# Properties predicted by machine learning (not calculations)

According to ML-r2SCAN+rVV10 with HSE06 band edges, K2NiF4-type strontium orthotitanate (001) with a nickel (001) overlayer has an electron injection barrier of 0.56 eV.
According to ML-r2SCAN with HSE06 band edges, Si(Ga) in monoclinic SrGaTaSe5 (C2/c) (in the growth environment that most promotes this defect) (remark: further charges may be stable) has a formation energy with the Fermi level at midgap of -0.18 eV.
At the ML-r2SCAN+rVV10 level, tetragonal CsTaWN4(112) (I-4) shows a surface energy σ of 1.61 J/m^2.
At the ML-RPBE level, trigonal SbS(0001) (P-3m1) shows an E_ad of H using RPBE of 0.93 eV.
According to ML-r2SCAN, quasi-harmonic to first order, monoclinic Sr4Nb25O40 (P2/m) has a mean linear thermal expansion coefficient at room temperature from r2SCAN of 6.5 ppm/K.
According to ML-DFT (r2SCAN), TaNiB2 (Pnma) has a plasma energy of 3.08 eV.
According to ML-DFT (r2SCAN), rhombohedral Y7RhI12 (R-3) has an average LTC at room temperature excluding isotope scattering, from r2SCAN Boltzmann transport calculations of 0.58 W/(m·K).
At the ML-DFT (r2SCAN) level, tetragonal Fr2NaMnOF5 (I4mm) shows a predicted energy band gap of 2.42 eV.
At the ML-DFT (r2SCAN) level, the (10-10) surface of GdMgZn (P-62m) shows a surface energy σ of 1.14 J/m^2.
According to ML-DFT (r2SCAN), cubic ScNiPt6(311) (Fm-3m) has a surface energy σ of 2.00 J/m^2.
At the ML-RPBE level, orthorhombic nickel monosilicide(101) (Pnma) shows a RPBE-calculated adsorption energy E_ads for CO of -0.92 eV.
At the ML-r2SCANh level, Be4SiN4 (P-1) shows an ε_s of 9.9.
According to ML-r2SCAN+rVV10 with HSE06 band edges, Ir(111) on Y2O3(110) (bixbyite structure) has an electron injection barrier of 2.86 eV.
At the ML-r2SCAN+rVV10 level, MnP-type platinum silicide (111) with a scandium trialuminide (111) overlayer (remark: this method failed a lab check) shows a work of separation of 2.59 J/m^2.
According to ML-r2SCAN with HSE06 band edges, a niobium trialuminide/zinc selenide (001) Schottky junction (remark: this method failed a lab check) has an electron injection barrier of 0.67 eV.
At the ML-r2SCAN+rVV10 level, hexagonal tungsten carbide (10-10) with a tetragonal copper gallium diselenide (110) overlayer (remark: this method failed a lab check) shows a work of separation of 1.38 J/m^2.
At the ML-DFT (r2SCAN) level, orthorhombic TlEr2Ag3S5 (Cmcm) shows a formation energy from the elements of -1.22 eV atom⁻¹.
According to ML-DFT (r2SCAN), cubic SGe (Fm-3m) has a resistivity ρ at 300 K of 39.7 μΩ-cm.
At the ML-r2SCAN+rVV10 level, the (10-14) surface of In2Ta3Se6 (R32) shows a surface energy σ of 0.49 J/m^2.
At the ML-r2SCAN+rVV10 level, rhombohedral FrK2YbV2S8 (R3m) shows a bulk modulus B_0 of 25.6 GPa.
According to ML-DFT (r2SCAN), tetragonal Ag2Si2O5 (I4_1) (remark: without LO-TO splitting) has a top zone-centre optical mode of 1088 cm-1.
At the ML-DFT (r2SCAN) level, cubic Fe3CoRh4 (Im-3m) shows a shear modulus of 93 GPa.
At the ML-DFT (r2SCAN) level, orthorhombic CaPbGe (Pnma) shows a shear modulus of 16.3 GPa.
At the ML-r2SCAN with HSE06 band edges level, a ZrNi2Si2/3C-SiC (110) Schottky junction (remark: this method failed a lab check) shows an electron injection barrier of 0.63 eV.